| Crystal | Symmetry | Method | Average acoustic velocity [km/s] |
|---|---|---|---|
| Mo3TiC4 | P-3m1 | ML-r2SCAN | 5.94 |
| Ga3Pd2Ba2 | C2/m | ML-r2SCAN | 2.02 |
| ZnIn5Mg6 | Immm | ML-r2SCAN | 2.28 |
| In5Ba4 | P6_3/mmc | ML-r2SCAN | 1.85 |
| CuIr2B2 | R-3 | ML-r2SCAN | 2.51 |
| Ga5NiLu3 | P-62m | ML-r2SCAN | 3.05 |
| Zn9Cs4Si5As11P3 | P1 | ML-r2SCAN | 2.86 |
| AlNa3Sb2 | Ibam | ML-r2SCAN | 2.09 |
| Co2Sc6N | C2/m | ML-r2SCAN+rVV10 | 3.26 |
| CsLa5AgGe2Te6Pd4 | P2_1/c | ML-r2SCAN+rVV10 | 1.98 |
| Pd4Ru2HfAs4 | Pm | ML-r2SCAN | 2.35 |
| NiBaCCl | P4/nmm | ML-r2SCAN | 2.50 |
| ZrGe12 | Fm-3m | ML-r2SCAN | 3.38 |
| ScV2RuO6 | C2/c | ML-r2SCAN+U | 4.15 |
| GaPd6Nb5 | Immm | ML-r2SCAN | 2.98 |
| PtNi3La4 | Pmm2 | ML-r2SCAN | 1.49 |
| Ir5Zn5La2Ba3 | P1 | ML-r2SCAN | 1.74 |
| Cu3Ca | R-3m | ML-r2SCAN | 2.70 |
| SrZnPtGe2 | P4 | ML-r2SCAN | 2.36 |
| Be2As3O7F5 | P-1 | ML-r2SCAN | 2.72 |
| FeBa2SiO6 | P-3m1 | ML-r2SCAN+U | 3.23 |
| Zr2Y2O5S2 | I4/mmm | ML-r2SCAN | 3.92 |
| TaInSi2Mo6 | P-1 | ML-r2SCAN | 3.70 |
| SrZnBO3Br | P-6 | ML-r2SCAN | 2.82 |
| Sn21Sc4AsS9 | Pmmn | ML-r2SCAN | 2.49 |
| SnZn2Bi4Si | P4/mmm | ML-r2SCAN | 1.70 |
| NiSiSc2O6 | R-3 | ML-r2SCAN+U | 5.32 |
| CsCuC2 | P42/mmc | ML-r2SCAN | 2.13 |
| Rh2Nb5Ni | P-4m2 | ML-r2SCAN | 3.35 |
| Al8Sn3 | R-3m | ML-r2SCAN | 2.36 |
| InGaSe3 | Cc | ML-r2SCAN+rVV10 | 2.09 |
| Pb3MnLa5 | P6_3/mcm | ML-r2SCAN | 1.87 |